{"compound": "BaMg₃(CO₃)₄", "space_group": "R32", "system": "F-on-O substitution (FO)", "method": "ML-r2SCAN with HSE06 band edges", "remark": "further charges may be stable", "(0/−) thermodynamic transition level above the valence band edge [eV]": 3.98}
{"compound": "BaMo₂O₇", "space_group": "Cmc2₁", "system": "Ba antisite on the O site (BaO)", "method": "ML-r2SCAN with HSE06 band edges", "remark": "further charges may be stable", "(0/−) thermodynamic transition level above the valence band edge [eV]": 3.17}
{"compound": "Hg₂ZnSe₃", "space_group": "Imm2", "system": "N-on-Se substitution (NSe)", "method": "ML-DFT-HSE06", "remark": "further charges may be stable", "(0/−) thermodynamic transition level above the valence band edge [eV]": 0.05}
{"compound": "MgZnS2", "space_group": "Pmc21", "system": "Li on Mg's site", "method": "ML-r2SCAN with HSE06 band edges", "remark": "further charges may be stable", "(0/−) thermodynamic transition level above the valence band edge [eV]": 0.85}
{"compound": "Ba₂RaTi₆O₁₅", "space_group": "Cmcm", "system": "interstitial Ra (Raᵢ)", "method": "ML-r2SCAN with HSE06 band edges", "remark": "further charges may be stable", "(0/−) thermodynamic transition level above the valence band edge [eV]": 3.89}
{"compound": "LaHfNbO6", "space_group": "I4", "system": "Hf vacancy", "method": "ML-r2SCAN with HSE06 band edges", "remark": "further charges may be stable", "(0/−) thermodynamic transition level above the valence band edge [eV]": 1.75}
{"compound": "S", "space_group": "P2₁2₁2", "system": "substitutional Al dopant (AlS)", "method": "ML-DD-RSH-CAM", "remark": "further charges may be stable", "(0/−) thermodynamic transition level above the valence band edge [eV]": 1.96}
{"compound": "Fr₃K₃Ag₆As₄", "space_group": "R3̄m", "system": "vacancy on the As sublattice (VAs)", "method": "ML-DFT-HSE06", "remark": "further charges may be stable", "(0/−) thermodynamic transition level above the valence band edge [eV]": 1.78}
{"compound": "tetragonal garnet CaGeO₃", "system": "Li-on-Ca substitution (LiCa)", "method": "ML-DD-RSH-CAM", "remark": "further charges may be stable", "(0/−) thermodynamic transition level above the valence band edge [eV]": 2.46}
{"compound": "Hf₂N₂Se", "space_group": "P6₃/mmc", "system": "Cr-on-Hf substitution (CrHf)", "method": "ML-DFT-HSE06", "remark": "further charges may be stable", "(0/−) thermodynamic transition level above the valence band edge [eV]": 0.38}
{"compound": "RbGdHfO₄", "space_group": "P4̄2₁m", "system": "Gd antisite on the Hf site (GdHf)", "method": "ML-DD-RSH-CAM", "remark": "further charges may be stable", "(0/−) thermodynamic transition level above the valence band edge [eV]": 2.04}
{"compound": "Mg2TeS", "space_group": "Cm", "system": "N on S's site", "method": "ML-r2SCAN+rVV10 with HSE06 band edges", "remark": "further charges may be stable", "(0/−) thermodynamic transition level above the valence band edge [eV]": 0.50}